# Approximate values from a learned model

ML-r²SCAN run on In₂Zn₃Be₃Se₈ (space group C2) finished: low-frequency dielectric constant = 10